Estimates for ideal, clean interfaces

I4/m Ti5Se4(100) on Pn-3m Ag2O(110); ML-predicted r²SCAN+rVV10 (remark: this method failed a lab check: work of separation); ideal work of separation: 1.93 J/m²
Fm-3m CoSi2(110) on Fm-3m Cu(110); ML-predicted r²SCAN+rVV10; ideal work of separation: 3.06 J/m²
bcc Mo(100)/hexagonal LaGa$_{2}$(10$\bar{1}$1); ML-predicted r²SCAN+rVV10; ideal work of separation: 3.1 J/m²
monoclinic La$_{2}$Si$_{2}$O$_{7}$(011)/orthorhombic BaAu$_{2}$P$_{4}$(001); ML-predicted r²SCAN+rVV10; ideal work of separation: 0.51 J/m²
hexagonal NiAs(10$\bar{1}$0)/cubic ZrO$_{2}$(110); ML-predicted r²SCAN+rVV10 (remark: this method failed a lab check: work of separation); ideal work of separation: 1.02 J/m²
F-43m NiMnSb(100) on P4/nmm LaCuOS(001); ML-predicted r²SCAN+rVV10 (remark: this method failed a lab check: work of separation); ideal work of separation: 2.52 J/m²
chalcopyrite MgGeAs$_{2}$(110)/hexagonal SrCuAs(10$\bar{1}$2); ML-predicted r²SCAN+rVV10; ideal work of separation: 1.23 J/m²
cubic CoAl(110)/hexagonal CdSe(10$\bar{1}$0); ML-predicted r²SCAN+rVV10 (remark: this method failed a lab check: work of separation); ideal work of separation: 1.2 J/m²
cubic TiC(100)/tetragonal Ni$_{2}$B(110); ML-predicted r²SCAN+rVV10; ideal work of separation: 3.11 J/m²
L12 NbRh$_{3}$(100)/orthorhombic SrBi$_{2}$Ta$_{2}$O$_{9}$(100); ML-predicted r²SCAN+rVV10 (remark: this method failed a lab check: work of separation); ideal work of separation: 3.09 J/m²
orthorhombic Co$_{2}$Si(101)/cubic CdS(111)B; ML-predicted r²SCAN+rVV10 (remark: this method failed a lab check: work of separation); ideal work of separation: 1.93 J/m²
cubic ZrN(100)/trigonal GeO$_{2}$(10$\bar{1}$0); ML-predicted r²SCAN+rVV10 (remark: this method failed a lab check: work of separation); ideal work of separation: 3.12 J/m²
film of Ba(110) on ZnF$_{2}$(110) (rutile type); ML-predicted r²SCAN+rVV10 (remark: this method failed a lab check: a work of adhesion's change between two substrates); ideal work of separation: 2.3 J/m²
cubic YPd$_{3}$(100)/antifluorite Ir$_{2}$P(110); ML-predicted r²SCAN+rVV10; ideal work of separation: 3.53 J/m²
mullite-type Bi$_{2}$Al$_{4}$O$_{9}$(010)/cubic PbTe(110); ML-predicted r²SCAN+rVV10; ideal work of separation: 0.36 J/m²
cubic ScB$_{12}$(100)/orthorhombic Gd$_{3}$NbO$_{7}$(010); ML-predicted r²SCAN+rVV10 (remark: this method failed a lab check: work of separation); ideal work of separation: 1.4 J/m²
C49 ZrSi$_{2}$(010)/scheelite-type CaZnF$_{4}$(101); ML-predicted r²SCAN+rVV10 (remark: this method failed a lab check: work of separation); ideal work of separation: 1.82 J/m²
orthorhombic Hf$_{3}$AlN(021)/trigonal Co$_{2}$AlSi$_{2}$(0001); ML-predicted r²SCAN+rVV10; ideal work of separation: 3.86 J/m²
Pm-3m Sc3InN(111) on P63mc InN(11-20); ML-predicted r²SCAN+rVV10 (remark: this method failed a lab check: work of separation); ideal work of separation: 3.31 J/m²
Ir(001) on TaN(001) (rock salt structure); ML-predicted r²SCAN+rVV10 (remark: this method has passed no lab check, and failed one on pairs that react); ideal work of separation: 4.94 J/m²
β-Mg$_{2}$Si(110)/marcasite-type OsSb$_{2}$(010); ML-predicted r²SCAN+rVV10; ideal work of separation: 1.35 J/m²
F-43m ErNiSb(110) on I-42d CdGeAs2(101); ML-predicted r²SCAN+rVV10; ideal work of separation: 1.52 J/m²
tetragonal YSi$_{2}$(103)/hexagonal SrAgP(10$\bar{1}$0); ML-predicted r²SCAN+rVV10 (remark: this method failed a lab check: work of separation); ideal work of separation: 0.92 J/m²
cubic Ca(110)/cubic TiRu(111); ML-predicted r²SCAN+rVV10; ideal work of separation: 2.71 J/m²